Machine-learning estimates, not calculations

{"formula": "ZrSiO4", "sg": "I41/amd", "case": "Ag on Zr's site next to Na on Zr's site", "xc": "surrogate DFT-HSE06", "binding energy for Ag_{Zr} (q = -2) + Na_{Zr} (q = -1) → (Ag_{Zr}–Na_{Zr}) (q = -3) (energy released on pairing) [eV]": 0.2}
{"formula": "monoclinic hafnium(IV) oxide", "sg": "No. 14", "case": "(W_{Hf} + B_{Hf}) complex", "xc": "surrogate DFT-HSE06", "binding energy for B_{Hf} (q = -1) + W_{Hf} (q = 0) → (B_{Hf}–W_{Hf}) (q = -1) (energy released on pairing) [eV]": 0.24}
{"formula": "CaF2", "sg": "Fm-3m", "case": "C on F's site next to Ta on Ca's site", "xc": "estimated DFT-HSE06", "remark": "shallow levels aren't counted", "(1+/0) defect level above the top of the valence band [eV]": 5.72}
{"formula": "4H-carborundum", "case": "(Ti_{Si} + Nb_{Si}) complex", "xc": "ML-predicted DFT-HSE06", "binding energy for Nb_{Si} (q = -1) + Ti_{Si} (q = 0) → (Nb_{Si}–Ti_{Si}) (q = -1) (energy released on pairing) [eV]": 0.32}
{"formula": "α-quartz silicon(IV) oxide", "case": "(Be_{Si} + Al_{Si}) complex", "xc": "ML-DFT-HSE06", "remark": "shallow levels aren't counted", "(2-/3-) defect level above the top of the valence band [eV]": 4.8}
{"formula": "α-aluminum(III) oxide", "sg": "No. 167", "case": "(W_{Al} + Be_{Al}) complex", "xc": "surrogate DFT-HSE06", "binding energy for neutral defects (energy released on pairing) [eV]": 4.71}
{"formula": "beta-Ga2O3", "sg": "C2/m", "case": "Mo on Ga's site next to interstitial Cu", "xc": "ML-predicted DFT-HSE06", "remark": "shallow levels aren't counted", "(2+/1+) defect level below the bottom of the conduction band [eV]": 1.43}
{"formula": "h-boron nitride", "sg": "No. 194", "case": "(Zr_{B} + Zr_{B}) complex", "xc": "ML-predicted DFT-HSE06", "binding energy for Zr_{B} (q = 0) + Zr_{B} (q = +1) → (Zr_{B}–Zr_{B}) (q = +1) (energy released on pairing) [eV]": 0.96}
{"formula": "monoclinic zirconium(IV) oxide", "case": "(V_{O} + Si_{O}) complex", "xc": "ML-estimated DFT-HSE06", "remark": "shallow levels aren't counted", "(6+/4+) defect level above the top of the valence band [eV]": 2.46}
{"formula": "hexagonal La2O3", "sg": "P-3m1", "case": "Se on O's site next to a vacancy of La", "xc": "estimated DFT-HSE06", "remark": "shallow levels aren't counted", "(1+/1-) defect level above the top of the valence band [eV]": 2.26}
{"formula": "HfZrO4", "sg": "Pc", "case": "Bi migration by the interstitial mechanism, ordered ferroelectric, charge +1", "xc": "ML-DFT-r2SCAN", "migration barrier [eV]": 1.35}
{"formula": "indium monophosphide", "case": "(Ge_{In} + F_{P}) complex", "xc": "ML-estimated DFT-HSE06", "binding energy for F_{P} (q = 0) + Ge_{In} (q = +1) + e⁻ → (F_{P}–Ge_{In}) (q = 0) (energy released on pairing) [eV]": 0.84}